About these data: all values are estimated by a machine-learned model of the named method and are neither calculated nor measured. Some random noise has been added.

The ML-predicted r2SCAN+rVV10 functional places the relaxed work of separation (cost per unit area of detaching the film, with the impurity on the more favourable face) for the TiAl(101)/CaO(001) (rock salt structure) interface after the addition of Al at an areal density of 8.8 nm^-2 (remark: this method failed a lab check: a work of adhesion's change between two substrates) at 1.1 J/m2.
For the Sc interstitial directly beside one Cd atom in place of a host Ga atom in wurtzite GaN (remark: all defects neutral), the ML-predicted HSE06 pair binding energy is about 4.09 eV.
With exchange and correlation described by ML-predicted HSE06, the pairing energy (isolated neutral defects minus neutral pair, positive if bound) for the nearest-neighbour configuration of the O monovacancy and Sr on the Zr sublattice in ZrSiO4 is about 7.1 eV.
Checked the ML-predicted HSE06 binding energy (drop in energy from two distant neutral defects to one neutral pair) for substitutional Hf on the Ge site as a nearest neighbour of one In atom in place of a host Ge atom in germanium and got -0.2 eV.
Turning to Ti(0001) in contact with paratellurite-type TeO2(101) across an interface containing Cl impurities at 7.0e14 cm⁻² (remark: not checked against measurements), the ML-predicted r2SCAN relaxed work of adhesion amounts to 2.9 J/m2.
